Ru(0001) on C-terminated Ti₃AlC(111) by ML-r²SCAN+rVV10 (remark: this method failed a lab check) => contact angle 51 °
Pd(111) on SnO₂(100) by ML-r²SCAN+rVV10 (remark: this method failed a lab check) => contact angle 106 °
Ce(001) on TaN-terminated ε-TaN-type TaN(0001) by ML-r²SCAN+rVV10 (remark: this method failed a lab check) => contact angle 2 °
RuAl(110) on Nb₂O₅(111) by ML-r²SCAN+rVV10 (remark: this method failed a lab check) => contact angle 119 °
Pd(001) on AlN(10−10) (wurtzite structure) by ML-r²SCAN+rVV10 (remark: this method failed a lab check) => contact angle 74 °
Rh(111) on MoB(112) by ML-r²SCAN+rVV10 (remark: this method failed a lab check) => contact angle 36 °
Sr(111) on rutile-type SiO₂(100) by ML-r²SCAN+rVV10 (remark: this method failed a lab check) => contact angle 66 °
Ru(0001) on TiSi-terminated Ti₅Si₃(101̄1) by ML-r²SCAN+rVV10 (remark: this method failed a lab check) => contact angle 66 °
Cr(110) on Al-terminated Ti₂AlN(0001) by ML-r²SCAN+rVV10 (remark: this method failed a lab check) => contact angle 81 °
Au(111) on YB₆(111) by ML-r²SCAN+rVV10 (remark: this method failed a lab check) => contact angle 73 °
Os(0001) on Ta2Si(101) (CuAl2 structure) by ML-r²SCAN+rVV10 (remark: this method failed a lab check) => contact angle 65 °
Nb(110) on LiNbO3(11−20) (lithium niobate structure) by ML-r²SCAN+rVV10 (remark: this method failed a lab check) => contact angle 88 °
TiN(001) on VC(110) by ML-r²SCAN+rVV10 (remark: this method failed a lab check) => contact angle 45 °
W(110) on MoB₂(011̄2) by ML-r²SCAN+rVV10 (remark: this method failed a lab check) => contact angle 81 °
Tl(0001) on PbWO₄(101) by ML-r²SCAN+rVV10 (remark: this method failed a lab check) => contact angle 99 °
Ta(110) on corundum-type Ga₂O₃(0001) by ML-r²SCAN+rVV10 (remark: this method failed a lab check) => contact angle 101 °